Within ML-r2SCANh, Mg7Be7P4S19 (space group Pccn, orthorhombic) is found to have an electronic dielectric constant of 4.58.